At the ML-r2SCAN+U+rVV10 shifted to the HSE06 gap level, MgNiGe$_2$F$_8$ (No. 15) shows a V$_d$ of 39.0.

At the ML-r2SCAN+U shifted to the HSE06 gap level, NH$_4$VLaP$_2$O$_8$(OH) (No. 14) shows a V$_d$ of 53.4.